# ML estimates for known or invented materials (not simulated directly)

## Ge$_{1-x}$Sn$_{x}$ (x = 0.09375)/AlAs$_{1-x}$P$_{x}$ (x = 0.0625) heterojunction, pseudomorphic on GaAs(001)
ML-HSE06 with spin–orbit coupling results
remark: this method failed a lab check
VBO (Ge$_{0.90625}$Sn$_{0.09375}$ relative to AlAs$_{0.9375}$P$_{0.0625}$): 1.5 eV

## CdZn3Se4 (P-43m), Se migration by the interstitial mechanism, path: the easiest
ML-HSE06 on a learned potential's paths results
activation barrier for hopping: 0.4 eV

## TaYZrO$_{x}$ glass (Ta:Y:Zr = 64:30:6)
ML-r2SCAN+rVV10 results
remark: a learned potential made the glass
Young's modulus: 102 GPa

## Ge/Si0.28125Ge0.71875 on GaAs(110)
ML-HSE06 with spin–orbit coupling results
remark: this method failed a lab check
VBO (Ge relative to Si$_{0.28125}$Ge$_{0.71875}$): 0.2 eV

## Hf2Ti3Ga (R-3m)
ML-r²SCAN results
predicted energy band gap: 0.0 eV

## Ir$_{3}$W on top of HfSiO$_{4}$
ML-r²SCAN results
remark: a learned potential made the glass
unrelaxed work of adhesion: 1.1 J/m2

## Cu$_{3}$RaBa$_{2}$F$_{14}$ (C2/c, monoclinic)
ML-r²SCAN results
E$_{f}$: -2.9 eV/atom

## pyrochlore Mn$_{2}$Sc$_{2}$O$_{7}$, V$_{O}$ migration, ion charge: -2, path: the easiest
ML-r2SCAN+U on a learned potential's paths results
activation barrier for hopping: 0.8 eV

## ThTe (100) [Pm$\bar{3}$m] on top of Zr$_{3}$Si (100) [P4$_{2}$/n]
ML-r2SCAN+rVV10 results
remark: this method failed a lab check
ideal work of separation (W$_{sep}$): 3.1 J/m2

## Li$_{2}$H$_{5}$C$_{2}$SNO$_{6}$ (Pna2$_{1}$, orthorhombic)
ML-r2SCAN+rVV10 results
electron effective mass m*: 5 mₑ

## Zn$_{0.8}$Nb$_{0.2}$O$_{1.8}$N$_{0.2}$/4H-SiC insulator-semiconductor interface
ML-r2SCAN with hybrid band edges results
remark: a learned potential made the glass; this method failed a lab check
conduction-band offset ΔE$_{c}$ (Zn$_{0.8}$Nb$_{0.2}$O$_{1.8}$N$_{0.2}$ relative to 4H-SiC): -0.3 eV

## amorphous Si53Ca47 oxynitride with 18% N
ML-r2SCAN with HSE06's shift results
remark: a learned potential made the glass; this method failed a lab check
predicted Tauc band gap: 5.4 eV

## β-AlIn$_{x}$Ga$_{1-x}$O$_{3}$ (x = 0.5)/β-AlIn$_{x}$Ga$_{1-x}$O$_{3}$ (x = 0.25) heterojunction, pseudomorphic on β-Ga$_{2}$O$_{3}$(010)
an ML model of a dielectric-dependent hybrid with spin–orbit coupling results
remark: this method failed a lab check
VBO (β-AlIn$_{0.5}$Ga$_{0.5}$O$_{3}$ relative to β-AlIn$_{0.25}$Ga$_{0.75}$O$_{3}$): 0.0 eV

## NbS$_{2}$–single-layer PdS$_{2}$ interface
ML-r2SCAN+rVV10 results
rigid work of separation: 0.3 J/m2

## (001)-oriented CoBa$_{3}$O$_{5}$ surface (I4/mcm, tetragonal), from the bulk band edges
ML-HSE results
ionization energy: 3.6 eV

## Cr$_{3}$MoB$_{4}$ (Imm2, orthorhombic)
ML-r²SCAN results
E$_{f}$: -0.4 eV/atom